Surrogate-model predictions for possibly hypothetical materials (not simulated directly)

With ML-r2SCAN+U shifted to the HSE06 gap, we obtain for elpasolite CeKCs2F6 a predicted energy difference ΔE (absorption onset minus band gap) of 2.298 eV. Calculations on Rb3Cr(BO3)3 (space group P31m) with ML-r2SCAN+U shifted to the HSE06 gap yield a predicted energy difference ΔE (absorption onset minus band gap) of 0.014 eV. With ML-r2SCAN+rVV10 shifted to the HSE06 gap, we obtain for CaAu2Te2 (space group I41/amd) a predicted energy difference ΔE (absorption onset minus band gap) of 0.118 eV. Calculations on FrNaThF6 (space group P-3) with ML-r2SCAN shifted to the HSE06 gap yield a predicted energy difference ΔE (absorption onset minus band gap) of 0.203 eV. With ML-r2SCAN+rVV10 shifted to the HSE06 gap, we obtain for CsAu3S2 (space group P-3m1) a predicted energy difference ΔE (absorption onset minus band gap) of 0.225 eV. With ML-r2SCAN+U shifted to the HSE06 gap, we obtain for monoclinic Co2FeLi2NO4F5 (space group Cc, #9) a predicted energy difference ΔE (absorption onset minus band gap) of 0.072 eV. With ML-r2SCAN+rVV10 shifted to the HSE06 gap, we obtain for orthorhombic LaCO3 (space group Pnma, #62) a predicted energy difference ΔE (absorption onset minus band gap) of 0.157 eV. Calculations on hexagonal GdHIBr (space group P6_3mc, #186) with ML-r2SCAN+rVV10 shifted to the HSE06 gap yield a predicted energy difference ΔE (absorption onset minus band gap) of 0.102 eV. Calculations on ZnCu2F6 (space group P21/m) with ML-r2SCAN shifted to the HSE06 gap yield a predicted energy difference ΔE (absorption onset minus band gap) of 0.044 eV. With ML-r2SCAN+U+rVV10 shifted to the HSE06 gap, we obtain for hexagonal potassium rubidium nickel chloride K3RbNi3Cl10 (space group P6_3/mmc, #194) a predicted energy difference ΔE (absorption onset minus band gap) of 0.162 eV. With ML-r2SCAN+rVV10 shifted to the HSE06 gap, we obtain for orthorhombic cesium potassium thallium bromide CsKTl2Br4 (space group Cmmm, #65) a predicted energy difference ΔE (absorption onset minus band gap) of 0.193 eV. With ML-r2SCAN+U shifted to the HSE06 gap, we obtain for orthorhombic cesium potassium uranium oxide Cs2KU2O7 (space group Cmcm, #63) a predicted energy difference ΔE (absorption onset minus band gap) of 1.041 eV.